| Formula | Space group | System | Method | Remark | E(+1/0) - E_VBM [eV] |
|---|---|---|---|---|---|
| FeGa3 (iron trigallide) | P42/mnm, no. 136 | Ge at the Ga position | ML-r2SCAN with HSE06 band edges | further charges may be stable | 0.83 |
| Gd3OAsSe2 | C2/m | O vacancy | ML-HSE06 | further charges may be stable | 1.37 |
| InGa2Sb3 | Cc, no. 9 | Si at the Ga position | ML-r2SCAN+rVV10 with HSE06 band edges | further charges may be stable | 0.66 |
| Rb5CuO2Te | P4/mmm, no. 123 | Ca at the Cu position | ML-r2SCAN with HSE06 band edges | further charges may be stable | 1.87 |
| Ca3InP3 | Pnma, no. 62 | P vacancy | ML-DD-RSH-CAM | further charges may be stable | 1.40 |
| CuGa2AsS2 | I-4m2, no. 119 | Mg at the Cu position | ML-r2SCAN with HSE06 band edges | further charges may be stable | 1.12 |
| PtSi3As2 | P1, no. 1 | O at the As position | ML-HSE06 | further charges may be stable | 0.43 |
| MgZn3O4 | Cm, no. 8 | Pm at the Zn position | ML-HSE06 | further charges may be stable; 4f levels left out | 3.04 |
| Sr2CaSb2 | Ibam, no. 72 | O at the Sb position | ML-r2SCAN+rVV10 with HSE06 band edges | further charges may be stable | 0.80 |
| CsKNaPO4 | P213, no. 198 | O self-interstitial | ML-HSE06 | further charges may be stable | 0.98 |
| TlLaSe2 | P63/mmc, no. 194 | Tl self-interstitial | ML-HSE06 | further charges may be stable | 1.43 |
| clinosafflorite (cobalt diarsenide) | - | Nb at the As position | ML-HSE06 | further charges may be stable | 0.18 |
| diamond (carbon) | - | H at an interstitial site | ML-r2SCAN | further charges may be stable | 1.30 |
| SrTm2Ga2S7 | P-3, no. 147 | antisite S on the Sr sublattice | ML-r2SCAN+rVV10 with HSE06 band edges | further charges may be stable; 4f levels left out | 0.58 |
| Ag2CdGeS4 | Pmn21, no. 31 | In at the Cd position | ML-r2SCAN with HSE06 band edges | further charges may be stable | 1.69 |
| BaSr3F8 | Pm-3m | F vacancy | ML-DD-RSH-CAM | further charges may be stable | 8.65 |
| HoY3O6 | Ia-3, no. 206 | O vacancy | ML-DD-RSH-CAM | further charges may be stable; 4f levels left out | 5.21 |
| Li2ScIO6 | R3, no. 146 | Co at the Sc position | ML-HSE06 | further charges may be stable | 0.70 |
| Y4V2O11 | P-1, no. 2 | O self-interstitial | ML-HSE06 | further charges may be stable | 1.06 |
| BaBeAsF | P4/nmm, no. 129 | Zn at the As position | ML-HSE06 | further charges may be stable | 0.89 |
| Mg3WN4 | Pmn21, no. 31 | antisite W on the Mg sublattice | ML-r2SCAN with HSE06 band edges | further charges may be stable | 3.25 |
| NaLi3SiO4 | I41/a, no. 88 | Si vacancy | ML-r2SCAN with HSE06 band edges | further charges may be stable | 1.98 |
| Ba2ScTaO6 | Fm-3m | Mn on Sc's site | ML-r2SCAN with HSE06 band edges | further charges may be stable | 2.31 |
| Cu3NbS4 (copper niobium sulfide) | P-43m, no. 215 | vanadium at the Nb position | ML-r2SCAN with HSE06 band edges | further charges may be stable | 0.01 |
| SrZnSnS4 | P-62m | Sb on Sn's site | ML-r2SCAN+rVV10 with HSE06 band edges | further charges may be stable | 1.50 |
| LaNbO4 (lanthanum niobate) | I41/a, no. 88 | W at the Nb position | ML-DD-RSH-CAM | further charges may be stable | 5.12 |
| Be2B3N7 | P-62m, no. 189 | antisite Be on the N sublattice | ML-DD-RSH-CAM | further charges may be stable | 2.43 |
| Rb2AuVS4 | Fddd, no. 70 | antisite Au on the vanadium sublattice | ML-DD-RSH-CAM | further charges may be stable | 0.51 |
| PdCl4 (palladium tetrachloride) | Fdd2, no. 43 | Pd self-interstitial | ML-r2SCAN with HSE06 band edges | further charges may be stable | 1.15 |
| LaAs2 | P21/c | Mo on As's site | ML-r2SCAN+rVV10 with HSE06 band edges | further charges may be stable | 0.16 |
| MoSeS (molybdenum sulfide selenide) | R3m, no. 160 | F at the Se position | ML-DD-RSH-CAM | further charges may be stable | 0.56 |
| Ra2MgWO6 | Cmc21 | Al on Mg's site | ML-r2SCAN with HSE06 band edges | further charges may be stable | 3.72 |